## BaIr on amorphous ZrO2
ML-r²SCAN results
remark: a learned potential made the glass
rigid work of separation: 2.28 J m-2

## interface between BaHf and a-HfO₂
ML-r²SCAN results
remark: a learned potential made the glass
rigid work of separation: 2.43 J m-2

## interface between crystalline HfW and a-Al₂O₃
ML-r²SCAN results
remark: a learned potential made the glass
rigid work of separation: 3.88 J m-2

## Ag3Mo on amorphous Al2O3
ML-r²SCAN results
remark: a learned potential made the glass
rigid work of separation: 0.63 J m-2

## interface between Nb₃Ta and a-HfSiO₄
ML-r²SCAN results
remark: a learned potential made the glass
rigid work of separation: 2.17 J m-2

## interface between CuZr and a-Al₂O₃
ML-r²SCAN results
remark: a learned potential made the glass
rigid work of separation: 2.91 J m-2

## AlNi on amorphous Al2O3 with 2 O/nm² between them
ML-r²SCAN results
remark: a learned potential made the glass
rigid work of separation: 2.40 J m-2

## Y3Ir on amorphous HfSiO4 with 7 O/nm² between them
ML-r²SCAN results
remark: a learned potential made the glass
rigid work of separation: 2.52 J m-2

## Mn3Os on amorphous HfO2
ML-r²SCAN results
remark: a learned potential made the glass
rigid work of separation: 2.70 J m-2

## NiOs on amorphous ZrO2
ML-r²SCAN results
remark: a learned potential made the glass
rigid work of separation: 2.13 J m-2

## interface between Be₃W and a-ZrO₂
ML-r²SCAN results
remark: a learned potential made the glass
rigid work of separation: 3.41 J m-2

## interface between Sc₃Os and a-Al₂O₃, with 4.5 interfacial O atoms per nm²
ML-r²SCAN results
remark: a learned potential made the glass
rigid work of separation: 3.28 J m-2

## interface between IrSi₃ and a-HfO₂
ML-r²SCAN results
remark: a learned potential made the glass
rigid work of separation: 2.16 J m-2

## interface between MgZr and a-HfO₂
ML-r²SCAN results
remark: a learned potential made the glass
rigid work of separation: 2.18 J m-2

## interface between crystalline Hf₃WN₄ and a-Al₂O₃
ML-r²SCAN results
remark: a learned potential made the glass
rigid work of separation: 1.05 J m-2

## interface between Zr₃Ba and a-HfO₂
ML-r²SCAN results
remark: a learned potential made the glass
rigid work of separation: 2.48 J m-2

## interface between crystalline HfWC₂ and a-ZrO₂
ML-r²SCAN results
remark: a learned potential made the glass
rigid work of separation: 2.20 J m-2

## AlCa on amorphous ZrO2
ML-r²SCAN results
remark: a learned potential made the glass
rigid work of separation: 2.67 J m-2

## Nb3Ni on amorphous Al2O3
ML-r²SCAN results
remark: a learned potential made the glass
rigid work of separation: 2.57 J m-2

## interface between AlCa and a-HfSiO₄
ML-r²SCAN results
remark: a learned potential made the glass
rigid work of separation: 2.18 J m-2

## interface between largely disordered CrMg and a-ZrO₂, with 4.5 interfacial O atoms per nm²
ML-r²SCAN results
remark: a learned potential made the glass
rigid work of separation: 3.57 J m-2

## interface between crystalline Au₃Ti and a-Al₂O₃
ML-r²SCAN results
remark: a learned potential made the glass
rigid work of separation: 1.76 J m-2

## interface between Cu₃Be and a-SiO₂
ML-r²SCAN results
remark: a learned potential made the glass
rigid work of separation: 0.68 J m-2

## interface between MoPb and a-HfSiO₄
ML-r²SCAN results
remark: a learned potential made the glass
rigid work of separation: 0.21 J m-2

## interface between BiNb and a-SiO₂
ML-r²SCAN results
remark: a learned potential made the glass
rigid work of separation: 0.04 J m-2

## interface between Ga₃Al and a-ZrO₂
ML-r²SCAN results
remark: a learned potential made the glass
rigid work of separation: 1.42 J m-2

## interface between crystalline MoV and a-ZrO₂
ML-r²SCAN results
remark: a learned potential made the glass
rigid work of separation: 3.19 J m-2

## interface between PdY and a-ZrO₂
ML-r²SCAN results
remark: a learned potential made the glass
rigid work of separation: 3.36 J m-2

## interface between crystalline Pd₃Ir and a-Al₂O₃
ML-r²SCAN results
remark: a learned potential made the glass
rigid work of separation: 1.11 J m-2

## PtNb on amorphous Al2O3
ML-r²SCAN results
remark: a learned potential made the glass
rigid work of separation: 2.32 J m-2

## HfZn on amorphous SiO2
ML-r²SCAN results
remark: a learned potential made the glass
rigid work of separation: 1.31 J m-2

## interface between crystalline TiN and a-HfO₂
ML-r²SCAN results
remark: a learned potential made the glass
rigid work of separation: 1.80 J m-2